Properties predicted by machine learning for materials that may not exist (not simulated directly).

ML-r2SCAN+rVV10 run on film of Ir2P (100) [Fm-3m] on BaTe (100) [Fm-3m] (remark: this method failed a lab check) finished: work of separation = 1.69 J m⁻²
ML-HSE run on Sr2ZnMoO6 (P21/c, monoclinic), (001)-oriented surface, from the bulk band edges finished: ionisation energy = 5.49 eV
ML-r2SCAN+rVV10 run on Bi3FeSe6 (R3m) finished: m_h = 0.93 m_e
ML-HSE06 + spin-orbit coupling run on CdS/Al0.3125Ga0.6875As0.5625P0.4375 interface grown on ZnSe(001) (remark: this method failed a lab check) finished: valence band offset ΔE_v (positive if lower in Al0.3125Ga0.6875As0.5625P0.4375) = -1.11 eV
ML-r²SCAN run on HfCr2Pd3O11 (Cmmm, orthorhombic) finished: formation energy = -1.63 eV/atom
ML-r2SCAN with HSE06 band edges run on HfRh on α-Ga2O3(0001) (remark: this method failed a lab check) finished: Schottky barrier height for electrons = 0.16 eV
ML-r2SCAN+rVV10 run on glassy boron-carbon (3 at.% B and 97 at.% C, ρ = 3.399 g/cm³) (remark: a learned potential made the glass) finished: energy of formation from the elements = 0.57 eV/atom
ML-r2SCAN+rVV10 run on C20H30Cl2O2As2Pt (P-1, triclinic) finished: m_e* = 6.3 m_e
ML-r2SCAN+U run on BaCu2V2O8 (P-1) finished: shear modulus = 31.9 GPa
ML-r2SCAN+rVV10 run on film of Cu (100) [Fm-3m] on Cu (111) [Fm-3m], coincidence cell 4 (remark: this method failed a lab check) finished: work of separation = 3.50 J m⁻²
ML-r²SCAN run on Re on amorphous SiO2 (remark: a learned potential made the glass) finished: work of adhesion W_ad for rigid separation = 1.35 J m⁻²
ML-r²SCAN run on Mg14AlBi (P-6m2, hexagonal) finished: formation energy = 0.00 eV/atom
ML-r²SCAN run on Sc2GaSb (Cmcm, orthorhombic) finished: formation energy = -0.88 eV/atom
ML-r²SCAN run on Y2Te4O11 (C2/c, monoclinic) finished: m_e* = 2.15 m_e
ML-HSE06 + spin-orbit coupling run on GaAsSb (12.5% Sb)/GaAsSb (18.75% Sb) interface grown on InP(001) (remark: this method failed a lab check) finished: conduction band offset ΔE_c (positive if lower in GaAs0.875Sb0.125) = 0.04 eV
ML-r²SCAN run on RbTlI4 (Cmcm, orthorhombic) finished: B_0 = 8.0 GPa